Output of a DFT surrogate for materials that may not exist (not simulated directly).

Calculations on MgGaIO5 (#2) with ML-r2SCAN yield an electronic permittivity by r2SCAN of 3.73.
Calculations on LiSrHfSbO6 (#216) with ML-r2SCAN yield an electronic permittivity by r2SCAN of 3.80.
With ML-HSE06, we obtain for CsRaBiTeO6 (#131) an electronic permittivity of 4.62.
Calculations on Sr2SiO2S2 (Pbcn) with ML-HSE06 yield an electronic permittivity of 3.62.
With ML-r2SCAN, we obtain for ZnB3O4(OH)3 (#14) an electronic permittivity by r2SCAN of 2.61.
Calculations on Co5(AsO4)3F (#2) with ML-r2SCAN yield an electronic permittivity of 3.80.
With ML-r2SCAN, we obtain for Mg16Sb7AsP8O48 (#63) an electronic permittivity of 3.28.
With ML-r²SCAN+U and HSE06, we obtain for CoSeO4·H2O (C2/c) an electronic permittivity of 2.89.